These calculated values have been blurred a little, so none is exact

Crystal  Space group  System  Theory  Remark  Result
GaP  F-43m  Ge migration by the vacancy mechanism, zinc-blende, on Ga's site, paired with a vacancy of Ga, charge -2  approximate DFT (r2SCAN)  -  migration barrier (in all three dimensions) 1.63 eV
diamond-cubic Ge  Fd-3m, no. 227  germanium-vacancy-assisted migration of germanium-site nitrogen, charge state -2, unpaired electrons: 1  approximate DFT (r2SCAN)  The search reached its limit of time before it had tried every likely hop, so a lower path is likelier than usual; r2SCAN's barrier changed by +0.30 eV from the smaller supercell to the larger, so it may not be converged in the cell's size; At the lowest form or the saddle a carrier is only weakly bound, and spreads over much of the supercell  migration barrier (in all three dimensions) 1.81 eV
bixbyite In2O3  Ia-3, no. 206  La_i migration, charge state +3  approximate DFT (r2SCAN)  -  migration barrier (in all three dimensions) 2.69 eV
rhombohedral YOF  R-3m, no. 166  Sb_i migration, charge state -1  approximate hybrid DFT (HSE06)  In r2SCAN the search met a form with two or more host atoms on other elements' sites, 1.8 eV under the path's top  migration barrier (within the (0 0 1) plane) 2.13 eV
Ag  Fm-3m  C migration by the interstitial mechanism, fcc  approximate DFT (r2SCAN)  -  migration barrier (in all three dimensions) 0.72 eV
fcc Au  Fm-3m, no. 225  gold-vacancy-assisted migration of gold-site rhenium  approximate DFT (r2SCAN)  -  migration barrier (in all three dimensions) 1.48 eV
GeO2  P42/mnm  vanadium migration by the interstitial mechanism, rutile, charge +2, unpaired electrons: 3  approximate DFT (r2SCAN)  -  migration barrier (along [0 0 1]) 1.28 eV
ordered ferroelectric HfZrO4  Pc, no. 7  S_i migration, charge state -2  approximate DFT (r2SCAN)  In r2SCAN a form with the displaced host atom further from the guest, or the host further rearranged, lies up to 0.2 eV below the lowest compact form  migration barrier (within the (0 1 0) plane) 0.91 eV
zircon-type ZrSiO4  I4_1/amd, no. 141  oxygen-vacancy-assisted migration of oxygen-site sulfur, charge state +2  approximate DFT (r2SCAN)  -  migration barrier (in all three dimensions) 2.33 eV
zinc-blende InP  F-43m, no. 216  Mo_i migration, charge state +1, unpaired electrons: 5  approximate hybrid DFT (HSE06)  The test that the top is a first-order saddle didn't settle  migration barrier (in all three dimensions) 1.23 eV
hexagonal La2O3  P-3m1, no. 164  Ca_i migration, charge state +2  approximate DFT (r2SCAN)  -  migration barrier (within the (0 0 1) plane) 1.52 eV
zircon-type HfSiO4  I4_1/amd, no. 141  Fe_i migration, charge state +3, unpaired electrons: 5  approximate hybrid DFT (HSE06)  -  migration barrier (along [0 0 1]) 0.62 eV
Al2O3  C2/m  Mn migration by the interstitial mechanism, θ-phase, charge 0, unpaired electrons: 3  approximate DFT (r2SCAN)  -  migration barrier (along [0 1 0]) 0.01 eV
bixbyite Sc2O3  Ia-3, no. 206  P_i migration, charge state -1  approximate hybrid DFT (HSE06)  -  migration barrier (in all three dimensions) 1.27 eV
Y2O3  Ia-3  Mn migration by the interstitial mechanism, bixbyite, charge +3, unpaired electrons: 4  approximate hybrid DFT (HSE06)  r2SCAN's barrier changed by -0.33 eV from the smaller supercell to the larger, so it may not be converged in the cell's size  migration barrier (in all three dimensions) 1.19 eV
ordered zinc-blende InGaAs2  P-4m2, no. 115  He_i migration, charge state 0  approximate DFT (r2SCAN)  -  migration barrier (within the (0 0 1) plane) 0.42 eV